# Approximate values from a learned model for materials that may not exist (not first-principles results)

ML-HSE06 + SOC run on In0.25Ga0.75As0.3125P0.6875/GaAs1−xPx (x = 0.0625) heterostructure on a (001) GaAs substrate (remark: this method failed a lab check) finished: conduction band offset of the second layer with respect to the first layer = -0.12 eV
ML-r2SCAN+rVV10 run on Mo(110) deposited on YB6(111) (calcium hexaboride structure) (remark: this method failed a lab check) finished: work of separation (WoS) = 3.42 J m-2
ML-r2SCAN+rVV10 with HSE06 band edges run on tetragonal NaAcS2 (I4_1/amd), S(i) (remark: further charges may be stable) finished: (0/+) charge transition level above the VBM = 0.54 eV
ML-r2SCAN+rVV10 run on a-Ti0.7Ga0.19Al0.11O1.85 (remark: a learned potential made the glass) finished: elastic modulus (E) = 125 GPa